Formula, Symmetry, Case, Method, Remark, Result
SrAgRb2Cl5, Cmc2_1, -, ML-r2SCAN+rVV10, -, hole mass 4.6 m_e
lanthanum lutetium oxide(111), Ibca, -, ML-DFT (r2SCAN), -, ionization potential 5.05 eV
NbNi3 on a Ge (111) substrate, -, -, ML-DFT (r2SCAN), -, interface energy 0.60 J/m²
a-Al29.3Si9.8O56.1N4.9, -, -, ML-DFT (r2SCAN), a learned potential made the glass, static dielectric constant 7.7
cubic TiC (100) on top of orthorhombic Sr2Nb2O7 (010), -, -, ML-r2SCAN+rVV10, this method failed a lab check, work of separation 0.72 J/m²
Sn3Hf3Dy4Ba2O20, P-42_1m, -, ML-DFT (r2SCAN), -, bulk modulus 165 GPa
a-HfO2 with a TiNb overlayer, -, -, ML-DFT (r2SCAN), a learned potential made the glass, unrelaxed work of separation 3.73 J/m²
Cu2SrGeSe4, I-42m, -, ML-r2SCAN+rVV10, -, mean electron effective mass 0.273 electron masses
"tetragonal ZnGeP2 (110)/cubic MgAl2O4 (110), coincidence cell 2", -, -, ML-r2SCAN+rVV10 with HSE06 band edges, -, valence offset (film less substrate) 3.58 eV
amorphous SiO2/HfO2 gate stack with 75% Na–25% Rb oxide dipole layer, -, -, ML-DFT (r2SCAN), a learned potential made the glass; this method failed a lab check; the HfO2 is largely crystalline, threshold shift -1.846 V
ML α-In2Se3 (octahedral In down) supported on NbC (100), -, -, ML-r2SCAN+rVV10, -, unrelaxed work of separation 0.87 J/m²
YTlS2(0001), P-3m1, -, an ML model of the study of adsorption in HSE06 (starting from r2SCAN+rVV10's structures), -, adsorption energy of O by HSE06 2.22 eV
amorphous Si48Al33Ta19 oxynitride with 24% N, -, -, ML-DFT (r2SCAN), a learned potential made the glass, estimated gap with tail states 2.81 eV
TlUSc3K2Cl13, P-1, at 300 K, ML-r2SCAN+U, -, isotopically pure lattice thermal conductivity 0.50 W/(m K)
orthorhombic YCuS2 (100) on top of WC-type ZrTe (10-10), -, -, ML-r2SCAN+rVV10, this method failed a lab check, work of separation 0.40 J/m²
AgMg (110) on BaWO4 (101) (scheelite type), -, -, ML-r2SCAN+rVV10 with HSE06 band edges, -, electron barrier 1.56 eV